Estimates, from a fitted model

# ML-estimated Debye characteristic temperature [K]; ML-estimated mean atomic volume [Å³]; ML-estimated highest phonon frequency [cm⁻¹]
CuNb8SmAs8 is 375 17.93 316
Al2CeGe2 is 295 22.0 341
PdBa is 159 30.4 139
TmPd2Te (Fm-3m) is 177 19.37 167
Zr4.5Ti0.5InSn2 is 284 21.9 263
Pd3NiZrHf2P4 is 329 15.23 405
PbSrCl6 is 165 28.2 285
Ca3.6Sm0.4Bi3 is 184 31.9 197
SiCo3N is 425 10.13 661
Yb2In13Pt6 is 213 21.0 197
Ir4Ga4Lu3 is 232 17.74 266
S0.97Se0.03 is 183 25.8 505
SbVSe is 282 20.1 289
Pr0.94Ce0.06AsTe (Pnma) is 247 27.1 216
In3Ti is 279 21.0 202
Bi2La is 157 32.0 120
Nb5C2Al is 493 14.47 623
Hf0.08Zr0.92C0.99 is 685 13.20 551
HfVAu is 260 17.49 248
Li1.6Al20.2V0.4 is 453 17.14 368
LaNi4P12 is 540 15.03 460
ScLiSb is 320 20.2 354
YIr1.95Ni0.05 is 284 17.61 234
YFe2Pb is 266 19.02 233